Estimated by a model fitted to DFT

| Formula | Theory | Remark | Work of separation [J m-2] |
|---|---|---|---|
| Rh(111)/Si-ended A15-type V₃Si(111) interface | estimated r2SCAN+rVV10 | this method has passed no lab check, and failed one on pairs that react | 5.05 |
| Cu₃Ge(100) deposited on ErMg(111) | estimated r2SCAN+rVV10 | - | 2.64 |
| ZnTe(110) deposited on BaBiO₃(010) | estimated r2SCAN+rVV10 | - | 0.85 |
| IrO₂(110) deposited on Ti₃AlC(100) | estimated r2SCAN+rVV10 | - | 4.79 |
| ScPt(110) deposited on Ag(111) | estimated r2SCAN+rVV10 | - | 2.19 |
| Pm-3m Ni3Si(110) on Pn-3m Cu2O(110) | estimated r2SCAN+rVV10 | this method failed a lab check: work of separation | 3.07 |
| ZrTe₅(021) deposited on Ti₃Ge(101) | estimated r2SCAN+rVV10 | - | 2.08 |
| Cu(111) deposited on BaSi₂O₅(100) | estimated r2SCAN+rVV10 | this method failed a lab check: work of separation | 0.36 |
| orthorhombic CaSnO₃(001) deposited on InGaN₂(100) [wurtzite (11-20)] | estimated r2SCAN+rVV10 | - | 2.08 |
| Rh(001)/wolframite-type InTaO₄(010) interface | estimated r2SCAN+rVV10 | this method failed a lab check: a work of adhesion's change between two substrates | 1.8 |
| MnSe(100) deposited on Si(100) | estimated r2SCAN+rVV10 | - | 1.37 |
| LiGa(111) deposited on MnO₂(101) | estimated r2SCAN+rVV10 | this method failed a lab check: work of separation | 2.31 |